Task: estimate the ML-r2SCAN result for Ba2IrPtAl4 (Amm2).
Answer: estimated electronic band gap E$_g$ with SOC included 0.00 eV

Task: estimate the ML-r2SCAN result for HfCo$_9$Te$_{24}$W$_{31}$ (P3m1).
Answer: cohesive energy 5.56 eV per atom

Q: What does ML-r²SCAN shifted to the HSE06 gap give for CaGeN2 (I-42d)?
A: The index of refraction n for 589 nm light is 2.29.

Q: What does ML-HSE06+SOC give for the In$_{0.1875}$Ga$_{0.8125}$As$_{0.6875}$Sb$_{0.3125}$/In$_{0.6875}$Ga$_{0.3125}$As$_{0.6875}$P$_{0.3125}$ interface on GaAs(001)?
A: The estimated band gap of the first layer is 0.69 eV.

Q: What does ML-HSE06+SOC give for the InAsSb (Sb content 25%)/AlSb interface on AlSb(001)?
A: The estimated band gap of the second layer is 1.53 eV.

Task: estimate the ML-r2SCAN result for Rh4Zn5 (I4/mmm).
Answer: bare conduction-electron plasma energy E$_p$ 4.99 eV

Q: What does ML-r²SCAN+U give for NiSn$_2$Se$_5$ (C2/c) (at 300 K)?
A: The isochoric volumetric heat capacity is 1.55 MJ/(m³ K).

Task: estimate the ML-r²SCAN+U result for spinel NiIn$_2$O$_4$.
Answer: vibrational contribution to the free energy at 1000 K -233 meV per atom

Task: estimate the ML-r2SCAN result for Mn$_3$Ir$_4$Al$_8$ (Pm$\bar{3}$m).
Answer: imaginary part of the interband dielectric function at 2 eV 12.7

Task: estimate the ML-r2SCAN result for NaRuO$_3$ (Pmmm).
Answer: wavelength of the dip in reflectivity 483 nm

Q: What does ML-r2SCAN give for CaH$_2$ (calcium dihydride) (Pnma)?
A: The estimated slope of E$_g$ versus the natural logarithm of volume is 0.16 eV.

Task: estimate the ML-r2SCAN result for Li6PdZn2 (R-3m).
Answer: density of states at the Fermi energy 0.339 per eV per atom